# Machine-learning estimates for real and hypothetical materials (not calculations)

Compound	Space group	Method	Result
Mg4Si3O10	I4/mmm, #139	ML-HSE06	high-frequency dielectric constant ε_∞ 3.01
Mg2Zn2Ga2Se6S	Pna21	ML-r2SCAN	electronic part of the relative permittivity at the r²SCAN level 5.57
CsV3[BP2O8(OF)2]2·2H2O	C2/m, #12	ML-r²SCAN+U and HSE06	high-frequency dielectric constant ε_∞ 2.69
SrHf(VO4)2	C2	ML-r2SCAN	high-frequency dielectric constant ε_∞ 3.85
La2W4O15	P2_1/c, #14	ML-r2SCAN	electronic part of the relative permittivity at the r²SCAN level 3.64
Y3Ag4GeSbO11	C2/c, #15	ML-r2SCAN	electronic part of the relative permittivity at the r²SCAN level 4.50
Gd3Mg3Ga2BiO12	C2/c, #15	ML-HSE06	high-frequency dielectric constant ε_∞ 4.09
Ga4SiGeO10	P-42_1c, #114	ML-r2SCAN	high-frequency dielectric constant ε_∞ 3.35
potassium metasilicate (K2SiO3)	Cmce, #64	ML-r2SCAN	high-frequency dielectric constant ε_∞ 2.44
Cs4NaLi3O4	I4/mmm, #139	ML-HSE06	high-frequency dielectric constant ε_∞ 3.25
La3Y3Ti2PtO18	P-1, #2	ML-HSE06	high-frequency dielectric constant ε_∞ 4.59
aluminium niobate (AlNbO4)	Cmmm, #65	ML-r2SCAN	electronic part of the relative permittivity at the r²SCAN level 4.91